Task: estimate the ML-r²SCAN, from the Fermi surface result for MnMo3 in Pm-3m.
Answer: ⟨ħω_p⟩ 5.17 eV

Q: What does ML-DFT (r2SCAN) give for hexagonal La$_6$AlSn$_2$ in P$\bar{6}$2m?
A: The ω$_p$ is 1.63 eV.

Task: estimate the ML-DFT (r2SCAN) result for orthorhombic La$_3$Fe$_{21}$Co$_3$Ni$_{16}$ in Imm2.
Answer: ω$_p$ 3.14 eV

Task: estimate the ML-DFT (r2SCAN) result for Hf12Mn6Cr2GeAu3 in Pmc21.
Answer: ω$_p$ 1.83 eV